Approximate values: calculated results with some random noise added.

The approximate hybrid DFT (HSE06) data give the energy for Ga-site substitution in the In₀.₂₅Ga₀.₇₅As interior with respect to the main interfacial site for Ga- or In-site Zn at the In₀.₂₅Ga₀.₇₅As-on-GaAs(001) interface (1.56×10¹⁴/cm²) as about 0.0 eV.
For a system consisting of the MgS(100) [Fm3̄m]/Ca₃GeO(121) [Imma] interface, the approximate r2SCAN+rVV10 with HSE06 band edges conduction band offset (film relative to the substrate) is about -0.5 eV.
Using approximate DFT (r2SCAN), we find that the 3D migration energy Em (upper bound) for nickel diffusing interstitially in polar orthorhombic HfO₂ (Pca2₁, 2+ charge state, unpaired electrons: 2) is 3.26 eV.
System: Sb in place of N at the interface of Al0.25Ga0.75N on GaN(0001) (2.85×10¹⁴ per cm²); functional: approximate hybrid DFT (HSE06); interface segregation energy with respect to a bulk-like site in Al₀.₂₅Ga₀.₇₅N: about -0.47 eV.
Note that the approximate DFT (r2SCAN) migration barrier Em in the [0 0 1] direction for hydrogen diffusing interstitially in rutile SnO₂ (P4₂/mnm, 1+ charge state) is 0.86 eV.
The short answer is that the approximate DFT (r2SCAN) interface segregation energy with respect to a bulk-like site in Si₀.₇₅Ge₀.₂₅ for Li as an interstitial at the interface of Si on Si0.75Ge0.25(001) (0.83×10¹⁴ per cm²) (remark: the alloy is an ordered stand-in) is 0.0 eV.
The approximate DFT (r2SCAN) number for the interface segregation energy with respect to a bulk-like site in Si₀.₇₅Ge₀.₂₅ of interstitial copper at the interface of Si₀.₇₅Ge₀.₂₅ grown on (110)-oriented silicon (0.6×10¹⁴/cm²) (remark: the alloy is an ordered stand-in) is about -0.1 eV.
Within the approximate DFT (r2SCAN) approximation, the (0/+) defect level above the top of the valence band for the hydrogen-vacancy pair (Hᵢ–V_Si) in ZrSiO₄ (I4₁/amd) (remark: the host may rearrange around v_Si–H_i(+1); the host may rearrange around v_Si–H_i(0)) takes the value about 1.0 eV.
The approximate hybrid DFT (HSE06) number for the pair binding energy (positive = bound) for neutral pair from neutral constituents of the phosphorus-chlorine pair (P_C–Cl_C) in 4H-SiC (P6₃mc) is 0.48 eV.
For the hydrogen-sulfur pair (Hᵢ–S_Ge) in Ge, the approximate hybrid DFT (HSE06) pair binding energy (positive = bound) for neutral pair from neutral constituents is 1.1 eV.
Question: For BiOBr on In2Se3-oct, what is the conduction band offset (top layer relative to the bottom layer) in approximate r2SCAN+rVV10 with HSE06 band edges? Answer: 0.48 eV.
